Estimated by a model fitted to DFT

compound, functional, remark, work of separation [J/m²]
Pm-3m TbZn(100) on C2/m As2Te3(201), ML-predicted r2SCAN+rVV10, this method failed a lab check: work of separation, 2.8
Be(0001) coating on scheelite-type SrMoO₄(112), ML-predicted r2SCAN+rVV10, this method failed a lab check: a work of adhesion's change between two substrates, 0.8
CuAu(101) coating on Y-terminated aluminium diboride-type YB₂(0001), ML-predicted r2SCAN+rVV10, "this method has passed no lab check, and failed one on pairs that react", 3
GaP(111)B [F4̄3m]/Na₂O(111) [Fm3̄m] junction, ML-predicted r2SCAN+rVV10, -, 1.3
P6222 TaGe2(10-10) on P63/m Nb3S4(10-10), ML-predicted r2SCAN+rVV10, -, 2.4
Im-3m Ta(110) on Pm-3m TaIr3(110), ML-predicted r2SCAN+rVV10, -, 6
CdCN₂(011̄2) [R3̄m]/LiBr(100) [Fm3̄m] junction, ML-predicted r2SCAN+rVV10, -, 0.4
LuS(100) [Fm3̄m]/K(100) [Im3̄m] junction, ML-predicted r2SCAN+rVV10, -, 0.3